Machine-learning estimates, not calculations

Compound; Functional; Remark; Work of separation [J/m²]
NaNO₃(10-11) on B₆O(01-12); surrogate r²SCAN+rVV10; -; 1.35
Cu(100) on Mg₂Sn(110); surrogate r²SCAN+rVV10; this method failed a lab check: work of separation; 1.95
LaCuOS(001) on NdScO₃(101); surrogate r²SCAN+rVV10; -; 1.39
NbSb₂(20-1) on Cu(100); surrogate r²SCAN+rVV10; -; 2.12
Sr₂Nb₅O₉(001) on NaI(100); surrogate r²SCAN+rVV10; this method failed a lab check: work of separation; 0.6
AgMg(110) coating on MoN(10−11); surrogate r²SCAN+rVV10; this method has passed no lab check, and failed one on pairs that react; 2.43
Pbcn Mo2C(010) on Im-3m Mo(100); surrogate r²SCAN+rVV10; -; 5.13
Nb₂C(100) on hexagonal GaN(10-10); surrogate r²SCAN+rVV10; this method failed a lab check: work of separation; 3.68
GaAs(111)A on ZrSe₂(0001); surrogate r²SCAN+rVV10; -; 0.53
YBO₃(100) on CdTe(110); surrogate r²SCAN+rVV10; -; 0.8
P42/mnm IrO2(100) on R-3m NaHoS2(10-14); surrogate r²SCAN+rVV10; this method failed a lab check: work of separation; 1.21
Cd(0001) on YRh₂(110); surrogate r²SCAN+rVV10; -; 2.54